Surrogate-model predictions

According to ML-predicted r²SCAN+rVV10, rock-salt LiH(100) with a rhombohedral PdCoO2(01-15) overlayer (remark: this method failed a lab check: work of separation) has a W_sep of 2 J/m².
At the ML-predicted r²SCAN+rVV10 level, Pt(111) deposited on NbC(110) (remark: this method has passed no lab check, and failed one on pairs that react) shows a W_sep of 4.4 J/m².